Estimates, from a fitted model

# ML-estimated formation enthalpy [eV/atom]; ML-estimated total thermal conductivity [W/(m K)]; ML-estimated polycrystalline shear modulus [GPa]
In₃Zr₂ = -0.46, 16.5, 53
SmLa₃S₆ = -2.44, 1.32, 34.1
WLi₃NO₃ = -1.96, 3.08, 29.8
GaCrF6 (space group R-3) = -2.98, 4.58, 44.3
SnZn₃O = -0.46, 18.4, 17.3
Pr₂Ge₂O₇ = -2.89, 2.16, 53
Pr3Sn0.5Se0.5N0.9O0.05 = -1.34, 7.2, 39.7
Fe₅Yb₄LaO₁₅ = -2.76, 3.96, 82